Machine-learning estimates for materials that may not exist (not calculations).

Calculations on tetragonal GaZn$_{3}$La (space group I4mm, #107) with ML-DFT (r2SCAN) yield an incompressibility of 78 GPa.
Calculations on Cs6BSb3 (space group P21212) (at 300 K) with ML-r²SCAN+rVV10 yield a k$_{L}$ (no isotope scattering) of 0.302 W/m-K.
Calculations on an In$_{0.5625}$Al$_{0.4375}$As$_{0.1875}$P$_{0.75}$Sb$_{0.0625}$/CdS heterostructure, coherently strained to (110)-oriented Cd$_{0.625}$Mg$_{0.375}$S with ML-HSE06 + SOC (remark: this method failed a lab check) yield a band offset CBM(second layer) − CBM(first layer) of -0.75 eV.
Calculations on Ac vacancy diffusion in cubic Li$_{12}$Os$_{4}$Ac (space group Im$\bar{3}$, #204) (path: the easiest) with ML-r²SCAN on a learned potential's paths yield a diffusion barrier of 1.58 eV.
Calculations on the (100) surface of CaAu2In2 (space group C2/m) with ML-r²SCAN+rVV10 yield a surface energy of 0.93 J m-2.
With ML-DFT (r2SCAN), we obtain for monoclinic Zn$_{3}$Ge$_{8}$P$_{14}$(210) (space group P2$_{1}$/c, #14) a VBM depth below vacuum of 5.23 eV.
Calculations on N vacancy diffusion in cubic Sc$_{5}$SiN$_{5}$ (space group Im$\bar{3}$m, #229) (path: the easiest) with ML-r²SCAN on a learned potential's paths yield a diffusion barrier of 3.31 eV.
With ML-DFT (r2SCAN), we obtain for rhombohedral WRh$_{10}$NiLa$_{6}$ (space group R3m, #160) a plasma frequency ω$_{p}$ of 2.50 eV.
With ML-RPBE, we obtain for a (101) slab of orthorhombic magnesium orthoborate (Mg$_{3}$(BO$_{3}$)$_{2}$) (space group Pnnm, #58) a RPBE-calculated carbon adsorption energy ΔE_C* of 4.80 eV.
With ML-hybrid DFT (HSE06), we obtain for Ga on Ge's site in Cd2SnGeP4 (space group I-4) (remark: further charges may be stable) an ε(0/-) − E$_{v}$ of 0.02 eV.
Calculations on a neutral S vacancy in CaHf2SnS6 (space group P21/m) (S-rich) with ML-r²SCAN+rVV10 yield a formation enthalpy of 3.31 eV.
With ML-hybrid DFT (HSE06), we obtain for a Te$_{\mathrm{Sr}}$ center in tetragonal MnSr$_{3}$Te$_{4}$ (space group I$\bar{4}$2m, #121) (remark: further charges may be stable) an ε(+/0) − E$_{v}$ of 0.62 eV.